Neural-network predictions for possibly hypothetical materials

Crystal	Space group	Method	Formation energy [eV per atom]
LiDy2In2Ag6B	P-3m1	ML-r2SCAN	-0.25
SrPbLa8Si6O26	No. 9	ML-r2SCAN	-3.43
Mg2PtZn3	No. 189	ML-r2SCAN	-0.41
Sc2VTi3	No. 55	ML-r2SCAN	0.08